Estimates for ideal, clean interfaces

| crystal | theory | remark | work of separation [J/m²] |
|---|---|---|---|
| InS(010)/Si2N2O(110) interface | ML-estimated r2SCAN+rVV10 | - | 1.36 |
| Imma Zn2SnO4(001) [spinel (100)] on F-43m CdS(110) | ML-estimated r2SCAN+rVV10 | - | 1.17 |
| TiSi2(010) (Cmcm)/tetragonal ZrO2(100) interface | ML-estimated r2SCAN+rVV10 | this method failed a lab check: work of separation | 2.56 |
| P4/mmm PdHg(110) on C2/c Pd5B2(100) | ML-estimated r2SCAN+rVV10 | - | 2.46 |
| Ta(110)/CuAl2-type Ta2B(101) interface | ML-estimated r2SCAN+rVV10 | this method has passed no lab check, and failed one on pairs that react | 4.79 |
| BaNb4O6(001)/Ca4Bi2O(001) interface | ML-estimated r2SCAN+rVV10 | this method failed a lab check: work of separation | 0.95 |
| Pm-3m TbMg(110) on P63/mmc Mg(0001) | ML-estimated r2SCAN+rVV10 | - | 1.4 |
| Ba3In2O6(001)/BeO(10-10) interface | ML-estimated r2SCAN+rVV10 | - | 1.62 |
| Pm-3m BaMoO3(111) on R3m NiS(11-20) | ML-estimated r2SCAN+rVV10 | - | 2.58 |
| F-43m ScPdSb(110) on I-42m Cu2CdSnTe4(101) | ML-estimated r2SCAN+rVV10 | - | 1.44 |
| HoTl(110)/FePt(001) interface | ML-estimated r2SCAN+rVV10 | - | 3.56 |
| P21/m V2O5(001) on Cmc21 Ag2GeS3(100) | ML-estimated r2SCAN+rVV10 | - | 0.22 |
| P-3m1 ZrTe2(0001) on P21/m MoTe2(001) | ML-estimated r2SCAN+rVV10 | - | 0.3 |
| CdF2(110)/c-BN(110) interface | ML-estimated r2SCAN+rVV10 | - | 0.96 |
| P-4m2 CdZnTe2(100) [zincblende (110)] on R-3m Ca2PI(10-14) | ML-estimated r2SCAN+rVV10 | - | 0.59 |
| SrPd5(0001)/NbPd3(001) interface | ML-estimated r2SCAN+rVV10 | - | 5.12 |
| Bi4Se3(0001)/hexagonal CdSe(0001)B interface | ML-estimated r2SCAN+rVV10 | this method failed a lab check: work of separation | 0.52 |
| Cmcm CaAg(111) on P63/mmc Ti2AlN(0001) | ML-estimated r2SCAN+rVV10 | - | 2.42 |
| Sc(0001)/ZrO2(210) (polar orthorhombic hafnia type) interface | ML-estimated r2SCAN+rVV10 | this method failed a lab check: a work of adhesion's change between two substrates | 2.19 |
| AuSn(10-11)/Zr5Te6(11-20) interface | ML-estimated r2SCAN+rVV10 | - | 1.45 |
| Cmcm NiB(111) on I4/mmm Sr2TiO4(001) | ML-estimated r2SCAN+rVV10 | this method failed a lab check: work of separation | 1.51 |
| TbN(100)/Sc2O3(100) interface | ML-estimated r2SCAN+rVV10 | - | 1.53 |
| InTe(100)/ZnGa2Te4(100) interface | ML-estimated r2SCAN+rVV10 | this method failed a lab check: work of separation | 0.39 |
| Pm-3m FeNi3(110) on Ama2 Sr2SnS4(100) | ML-estimated r2SCAN+rVV10 | this method failed a lab check: work of separation | 1.52 |